Surrogate-model predictions for possibly hypothetical materials

According to ML-r²SCAN, AgCrHfS₄ (space group Imma, #74) (at 300 K) has an isotopically pure lattice thermal conductivity of 2.84 W/(m K). According to ML-r²SCAN, the bismuth–strontium anti-site defect pair in Sr₂Bi₂O₇ (space group Imma, #74) (charge: 0) has an energy to exchange two nearby atoms of 3.09 eV. At the ML-r²SCAN level, La₂VPdGe₂ (space group P4̄3m, #215) shows a plasma frequency of 1.69 eV. According to ML-r2SCAN with HSE06's shift, a-Si₀.₅₂Bi₀.₃₃Ga₀.₁₅O₁.₇₆ (remark: a learned potential made the glass; this method failed a lab check) has a predicted Tauc gap of 4.31 eV. According to ML-r2SCAN on a learned potential's paths, O vacancy (V_O) diffusion in MgIn₂SnO₆ (space group R3, #146) (ion charge: -2, path: the easiest) has a migration barrier of 1.19 eV. At the ML-r2SCAN+rVV10 with HSE06 band edges level, Na(110) on LiGaO₂(100) shows an electron barrier of 0.89 eV. At the ML-r2SCAN+rVV10 with HSE06 band edges level, the NbN(100)/ML PtS₂ junction (remark: this method failed a lab check) shows an electron barrier of 0.89 eV. According to ML-r²SCAN, PbTiO3 (space group Pbam) has a formation energy of -2.52 eV/atom. At the ML-r2SCAN+rVV10 level, a-Ge₀.₅In₀.₄₅Sn₀.₀₅O₁.₇₇₅ (remark: a learned potential made the glass) shows a Young's modulus of 90 GPa. At the ML-r2SCAN+rVV10 with HSE06 band edges level, the I4₁/a BaMoO₄(112)/Pmn2₁ Cu₂CdSiSe₄(110) heterointerface shows a valence offset (film less substrate) of -3.21 eV. According to ML-r²SCAN, the TiRu/ZnTe(001) interface has an interface energy of 1.24 J/m². According to ML-r2SCAN+rVV10, CsSrCu₁₂Al₂ (space group Amm2, #38) has a bulk modulus of 50.7 GPa.